Estimated by a model fitted to DFT

compound & theory & work of separation [J/m²] \\
\hline
Pm-3m TiTc(100) on Im-3m W(110) & ML-r2SCAN+rVV10 & 5.9 \\
Cmcm HfGe2(010) on P6/mmm ZrB2(0001) & ML-r2SCAN+rVV10 & 4.67 \\